Estimates, from a fitted model

Columns: ML-estimated band gap [eV]; ML-estimated heat conductivity [W/m·K]; ML-estimated energy of formation [eV/atom]
BaCeAgS$_3$: 2.1, 0.9, -1.9
Na1 O10 Sc1 Te4: 4.0, 1.2, -1.7
Cs$_2$Zn$_6$Ge$_3$Se$_{13}$: 2.3, 1.0, -0.78
CdIn$_{1.94}$Sn$_{0.06}$S$_4$ (Fd-3m, cubic): 2.3, 2.8, -0.78
CsAl$_{0.24}$W$_{1.76}$O$_6$ (Fd-3m, cubic): 3.4, 1.6, -2.4
Sr$_4$Mn(ReO$_6$)$_2$: 1.5, 2.1, -2.6
Na$_{0.78}$Cs$_{0.22}$In$_3$Se$_5$: 2.1, 0.9, -0.79
YPbO3: 2.2, 2.3, -2.5
Ba$_{4.25}$Co$_{0.75}$Sm$_8$Mn$_4$O$_{21}$ (I4/m, tetragonal): 2.3, 1.7, -3.2
Sr$_4$TaGaO$_8$: 4.4, 1.7, -3.1
RbAu$_{0.3}$Al$_{0.7}$I$_3$: 2.6, 0.29, -1.1
SmCuTeS0.8Se0.2: 1.2, 0.9, -1.3
B$_4$N: 2.9, 100, -0.45
Eu$_2$Sb$_2$Te$_2$Se$_3$: 0.69, 0.72, -1.1
GeTl2O5B: 3.4, 1.6, -1.7
Rb3Ga3Ge7Te20: 0.9, 0.61, -0.39
Cu$_2$ZnSn$_{0.7}$Si$_{0.3}$S$_4$: 1.8, 2.6, -0.61
SrSeIrO5: 1.2, 2.2, -1.6
Na$_7$WC$_3$Cl$_4$NO$_2$: 3.2, 1.5, -1.3
Mn$_2$ZrF$_2$(SO$_3$)$_2$: 3.9, 1.9, -2.3
GdClW$_{0.94}$Te$_{0.06}$O$_4$: 3.8, 2.4, -2.7
GaSb$_{0.4}$As$_{0.6}$: 0.8, 12, -0.32
Br0.02Ir0.98Se2: 0.9, 5.6, -0.40
In$_{0.8}$Ga$_{0.2}$P: 1.6, 15, -0.38
BiIn$_2$Se$_4$: 1.1, 0.70, -0.52
B$_{0.6}$O$_{0.4}$: 3.8, 28, -1.6
Sc$_2$HgSe$_4$ (Fd-3m, cubic): 1.0, 1.4, -1.4
Ba6Y2Si4O17: 6.4, 2.0, -3.5
Ba$_3$Lu$_2$O$_5$Cl$_{1.88}$Br$_{0.12}$: 5.1, 1.8, -3.4
Eu1.95Tb0.05CN2O2: 2.6, 5.3, -2.1
CeOBiSe$_2$: 0.40, 0.8, -1.8
Al$_{0.95}$Ga$_{0.05}$As$_{0.7}$Sb$_{0.3}$: 1.7, 14, -0.47